Estimates for ideal, clean interfaces

* C2/c Ta2O5 (110) covered by Cmcm Ta3N5 (110): ML-estimated r2SCAN+rVV10 work per unit area to separate the interface into two free surfaces 1.41 J/m²
* P-3m1 HfSe2 (0001) covered by Fm-3m PtSn2 (110): ML-estimated r2SCAN+rVV10 (remark: this method failed a lab check: work of separation) work per unit area to separate the interface into two free surfaces 0.37 J/m²
* I-42d SiO2(110) on Fm-3m BaF2(111): ML-estimated r2SCAN+rVV10 work per unit area to separate the interface into two free surfaces 1.5 J/m²
* Ia-3 Mg3P2 (110) covered by R3m GeTe (11-20): ML-estimated r2SCAN+rVV10 work per unit area to separate the interface into two free surfaces 0.98 J/m²
* W (110)/B-terminated aluminium diboride-structured MgB2 (10−14): ML-estimated r2SCAN+rVV10 (remark: this method has passed no lab check, and failed one on pairs that react) reversible work per unit area to separate the interface into two free surfaces 3.55 J/m²
* Pbam Ca2SnO4 (111) covered by Pmmn Cu3Al (001): ML-estimated r2SCAN+rVV10 (remark: this method failed a lab check: work of separation) work per unit area to separate the interface into two free surfaces 1.77 J/m²
* P6_3/mmc Ti (0001) covered by Pm-3m HfRu (111): ML-estimated r2SCAN+rVV10 work per unit area to separate the interface into two free surfaces 5.16 J/m²
* P6_3/mmc Ti2AlC (0001) covered by Pm-3m HoHg (111): ML-estimated r2SCAN+rVV10 work per unit area to separate the interface into two free surfaces 3.01 J/m²
* P2/c YTaO4 (010) covered by P4/mbm YB4 (100): ML-estimated r2SCAN+rVV10 (remark: this method failed a lab check: work of separation) work per unit area to separate the interface into two free surfaces 1.14 J/m²
* Fm-3m NbC(100) on I41md NbP(101): ML-estimated r2SCAN+rVV10 work per unit area to separate the interface into two free surfaces 2.16 J/m²
* Y (0001)/B-type pentoxide-structured Ta2O5 (110): ML-estimated r2SCAN+rVV10 (remark: this method failed a lab check: a work of adhesion's change between two substrates) reversible work per unit area to separate the interface into two free surfaces 2.63 J/m²
* P6_3mc BeO (11-20) covered by P2_12_12_1 GeF2 (011): ML-estimated r2SCAN+rVV10 work per unit area to separate the interface into two free surfaces 0.8 J/m²
* Pnma MoGe2 (001) covered by Fm-3m Al (111): ML-estimated r2SCAN+rVV10 work per unit area to separate the interface into two free surfaces 3.08 J/m²
* P-3m1 Sc2C (0001) covered by Im-3m K (100): ML-estimated r2SCAN+rVV10 work per unit area to separate the interface into two free surfaces 0.71 J/m²
* P6/mmm SrAg5 (10-10) covered by C2/m TaSb2 (20-1): ML-estimated r2SCAN+rVV10 work per unit area to separate the interface into two free surfaces 1.79 J/m²
* Pm-3m TaIr3(100) on Cmc21 Ca3Ti2O7(100): ML-estimated r2SCAN+rVV10 (remark: this method failed a lab check: work of separation) work per unit area to separate the interface into two free surfaces 2.92 J/m²
* Fm-3m NaCl (110) covered by Fm-3m SrF2 (110): ML-estimated r2SCAN+rVV10 work per unit area to separate the interface into two free surfaces 0.67 J/m²
* P21/m MoTe2(001) on F-43m CdTe(110): ML-estimated r2SCAN+rVV10 (remark: this method failed a lab check: work of separation) work per unit area to separate the interface into two free surfaces 0.24 J/m²
* I-4 Zr3Te (100) covered by I4/mmm Pa (110): ML-estimated r2SCAN+rVV10 work per unit area to separate the interface into two free surfaces 3 J/m²
* Pmc2_1 ScAlN2 (010) [wurtzite (10-10)] covered by P-6m2 TaN (10-10): ML-estimated r2SCAN+rVV10 (remark: this method failed a lab check: work of separation) work per unit area to separate the interface into two free surfaces 2.42 J/m²
* P3_121 Te (10-10) covered by C2/m Ga2O3 (100): ML-estimated r2SCAN+rVV10 work per unit area to separate the interface into two free surfaces 0.34 J/m²
* Fm-3m Cs2ZrCl6 (110) covered by Im-3m Cr (110): ML-estimated r2SCAN+rVV10 (remark: this method failed a lab check: work of separation) work per unit area to separate the interface into two free surfaces 0.76 J/m²
* Pmmn Cu3Al(100) on Cmcm Hf3AlN(001): ML-estimated r2SCAN+rVV10 work per unit area to separate the interface into two free surfaces 3.09 J/m²
* P-42_1m AgYTe2 (001) covered by Fd-3m LiZn (100): ML-estimated r2SCAN+rVV10 (remark: this method failed a lab check: work of separation) work per unit area to separate the interface into two free surfaces 0.74 J/m²
* F-43m CuI (100) covered by Pm-3m BaSnO3 (110): ML-estimated r2SCAN+rVV10 work per unit area to separate the interface into two free surfaces 0.75 J/m²
* P4/mmm TiAl (110) covered by Fm-3m Pt (100): ML-estimated r2SCAN+rVV10 work per unit area to separate the interface into two free surfaces 6.46 J/m²
* Fm-3m Rh (111) covered by I4/mcm Hf2Ge (112): ML-estimated r2SCAN+rVV10 work per unit area to separate the interface into two free surfaces 4.89 J/m²
* I4_1/amd Sn (110) covered by I4/mmm Gd2BiO2 (101): ML-estimated r2SCAN+rVV10 work per unit area to separate the interface into two free surfaces 0.7 J/m²
* P6_3/mmc Ti3AlC2 (0001) covered by I4/mcm Ni2B (110): ML-estimated r2SCAN+rVV10 work per unit area to separate the interface into two free surfaces 4.91 J/m²
* Fd-3m YPt2 (110) covered by Pm-3m ZrIr3 (100): ML-estimated r2SCAN+rVV10 work per unit area to separate the interface into two free surfaces 3.85 J/m²
* R-3m BaGeF6 (11-20) covered by Fm-3m TaC (100): ML-estimated r2SCAN+rVV10 (remark: this method failed a lab check: work of separation) work per unit area to separate the interface into two free surfaces 0.69 J/m²
* Pb (111)/Ga-terminated 211 MAX-structured Ti2GaC (0001): ML-estimated r2SCAN+rVV10 (remark: this method has passed no lab check, and failed one on pairs that react) reversible work per unit area to separate the interface into two free surfaces 1.29 J/m²